Estimates for ideal, clean interfaces

formula; theory; remark; work of separation (WoS) [J m-2]
Pm-3n Nb3Sn(110) on P21/c Pd7Se2(001); surrogate r2SCAN+rVV10; -; 4.58
LaTaO₄(001) [P2₁/c]/Rb₂S(110) [Fm3̄m] junction; surrogate r2SCAN+rVV10; -; 1.03
NiSi₂(110) [Fm3̄m]/TaRu(101) [P4/mmm] junction; surrogate r2SCAN+rVV10; -; 4.26
NbB₂(101̄1) [P6/mmm]/Si(110) [Fd3̄m] junction; surrogate r2SCAN+rVV10; this method failed a lab check: work of separation; 2.4